Estimates, from a fitted model

# ML-estimated compression modulus [GPa]; ML-estimated enthalpy of formation [eV per atom]
TbCI is 38.2 -1.0
Rb3W2 is 10.4 0.38
Rb2PdI4 is 10.0 -1.1
Sm2Hf2S7 is 86 -2.1
V2IBr6 is 12.3 -0.9
CdCu is 95 -0.04
Ti2MgC is 112 -0.54
NdAgHo is 52 -0.24
CoH is 196 0.01
B1.6Pt1.4 is 245 -0.09
P2_1/c Ge4H5Sb is 16.5 0.14
LaSn4 is 53 -0.49
Dy1.99Tb0.01O3 is 148 -3.9
RbAlSi2O6 is 55 -3.1
Co3KPb is 56 0.09
ClAsO4 is 18.8 -0.47